Surrogate-model predictions

{"compound": "Y2Si2O7(110) (thortveitite structure) with an Al(111) overlayer", "method": "surrogate r2SCAN+rVV10", "remark": "this method failed a lab check: a work of adhesion's change between two substrates", "ideal work of separation (W_sep) [J m⁻²]": 1}
{"compound": "Ni5Ge3(100)/GaSb(110) interface", "method": "surrogate r2SCAN+rVV10", "remark": "this method failed a lab check: work of separation", "separation work [J m⁻²]": 1.99}
{"compound": "Pd(100)/LaLuO3(100) interface", "method": "surrogate r2SCAN+rVV10", "remark": "this method failed a lab check: work of separation", "separation work [J m⁻²]": 1.69}
{"compound": "TmMg(110)/Bi2Se3(0001) interface", "method": "surrogate r2SCAN+rVV10", "remark": "this method failed a lab check: work of separation", "separation work [J m⁻²]": 2.3}
{"compound": "Fm-3m PbSe(100) on Pmn21 Cu2ZnSiS4(010)", "method": "surrogate r2SCAN+rVV10", "separation work [J m⁻²]": 0.36}
{"compound": "RuAl(100)/CoGa3(001) interface", "method": "surrogate r2SCAN+rVV10", "separation work [J m⁻²]": 5.15}
{"compound": "RbLuS2(10-11)/Li3PO4(100) interface", "method": "surrogate r2SCAN+rVV10", "separation work [J m⁻²]": 0.33}
{"compound": "Cmcm CrB(010) on Fdd2 Sr3As4(010)", "method": "surrogate r2SCAN+rVV10", "remark": "this method failed a lab check: work of separation", "separation work [J m⁻²]": 2.56}
{"compound": "hexagonal BN(0001)/UO3(110) interface", "method": "surrogate r2SCAN+rVV10", "separation work [J m⁻²]": 0.29}
{"compound": "cubic TaN(100)/Ti2InN(0001) interface", "method": "surrogate r2SCAN+rVV10", "separation work [J m⁻²]": 4.24}
{"compound": "Fm-3m ThSe(100) on P21/c As2Se3(010)", "method": "surrogate r2SCAN+rVV10", "remark": "this method failed a lab check: work of separation", "separation work [J m⁻²]": 1.66}
{"compound": "ZrPtGe(100)/MoO3(100) interface", "method": "surrogate r2SCAN+rVV10", "remark": "this method failed a lab check: work of separation", "separation work [J m⁻²]": 3.75}
{"compound": "SnO(001) (litharge structure) with a Re(0001) overlayer", "method": "surrogate r2SCAN+rVV10", "remark": "this method failed a lab check: a work of adhesion's change between two substrates", "ideal work of separation (W_sep) [J m⁻²]": 1.62}
{"compound": "Hf(0001) on LaPO4(010) (monazite structure)", "method": "surrogate r2SCAN+rVV10", "remark": "this method failed a lab check: a work of adhesion's change between two substrates", "ideal work of separation (W_sep) [J m⁻²]": 1.03}
{"compound": "P-6m2 LiPd(10-10) on Pmmn Cu3Sn(001)", "method": "surrogate r2SCAN+rVV10", "separation work [J m⁻²]": 2.95}
{"compound": "Cmcm CrB(111) on F-43m GaAs(111)A", "method": "surrogate r2SCAN+rVV10", "remark": "this method failed a lab check: work of separation", "separation work [J m⁻²]": 1.48}